Calculated results with some random noise added

bulk 2H-MoS2, one Ti atom in place of a host Mo atom directly beside C on the S sublattice by approximate HSE06 => binding energy for all-neutral constituents 0.56 eV
diamond-cubic Ge (space group Fd-3m), H_i-O_i pair by approximate HSE06 => binding energy (positive if they attract) (Fermi level at the conduction band's bottom) 0.31 eV
crystalline InGaZnO4, with Ga and Zn ordered in rows, Si on Ga's site next to a vacancy of Zn by approximate HSE06 (remark: the host may rearrange around Si_Ga–v_Zn(+2); a lower state of Si_Ga–v_Zn(+2) may be missing; the host may rearrange around v_Zn(+1); a lower state of v_Zn(+1) may be missing) => binding energy associated with Si_Ga(+1) + v_Zn(+1) → Si_Ga–v_Zn(+2) -0.01 eV
HfO2 (space group Pca21), one Mg atom in place of a host Hf atom immediately neighbouring the Sr-on-Hf substitution by approximate HSE06 => fixed-charge binding energy for Mg_Hf(-2) + Sr_Hf(-2) → Mg_Hf–Sr_Hf(-4) -0.57 eV
wurtzite ZnO, first-neighbour pair formed by substitutional Ag on the Zn site and In on the Zn sublattice by approximate HSE06 => reaction energy gain for Ag_Zn(-1) + In_Zn(+1) → Ag_Zn–In_Zn(0) 0.5 eV
β-Ga2O3, Ga monovacancy paired with the Zr-on-Ga substitution at nearest-neighbour distance by approximate HSE06 (remark: Zr_Ga–v_Ga(+2) can rearrange into a lower defect; the host may rearrange around Zr_Ga–v_Ga(+2); Zr_Ga–v_Ga can rearrange into a lower defect; v_Ga(+2) can rearrange into a lower defect; the host may rearrange around v_Ga(+2); v_Ga can rearrange into a lower defect) => binding energy for E_F pinned at the host's own trapped hole's level -0.63 eV
bixbyite In2O3, Ti_In-V_In complex by approximate HSE06 => binding energy when E_F lies at the conduction band's bottom 1.66 eV
diamond cubic Si (space group Fd-3m), nearest-neighbor pair of a F interstitial and In replacing a Si atom by approximate HSE06 => binding energy for all-neutral constituents 1.57 eV
wurtzite AlN, Ti occupying one Al site directly beside Zr on the Al sublattice by approximate HSE06 => binding energy for all-neutral constituents 0.7 eV
3C-SiC (space group F-43m), B-on-Si substitution adjacent to B occupying one Si site by approximate HSE06 => binding energy of the neutral pair 1.3 eV
θ-Al2O3 (space group C2/m), substitutional Hf on the Al site next to a single H interstitial by approximate HSE06 => binding energy (positive if they attract) (Hf_Al(+1) + H_i(+1) → Hf_Al–H_i(+2)) 0.09 eV
Hf0.5Zr0.5O2 in hafnia's polar orthorhombic form, with Hf and Zr in alternate (001) planes, La occupying one Zr site with the Al-on-Zr substitution as its nearest neighbour by approximate HSE06 (remark: the host may rearrange around Al_Zr–La_Zr(0)) => complex binding energy for total charge 0 1.88 eV
zinc-blende ZnS (space group F-43m), Cl on S's site next to a vacancy of Zn by approximate HSE06 (remark: the host may rearrange around Cl_S–v_Zn(+1); the host may rearrange around v_Zn(+1)) => binding energy (positive if they attract) (Fermi level at the valence band's top) 0.42 eV
cuprite Cu2O, Zn on Cu's site next to interstitial H by approximate HSE06 (remark: the host may rearrange around H_i(-1)) => binding energy for E_F pinned at the conduction band's bottom 0.47 eV
hexagonal La2O3, Ge_La-O_i pair by approximate HSE06 => charge-neutral pair binding energy 1.87 eV
wurtzite BeO (space group P63mc), fluorine in place of one oxygen atom paired with a fluorine atom occupying an oxygen site by approximate HSE06 (remark: F_O–F_O(-4) may not be converged; the host may rearrange around F_O–F_O(-4); some electrons of F_O(-3) may be the host's own) => fixed-charge binding energy (q = -4) 1.02 eV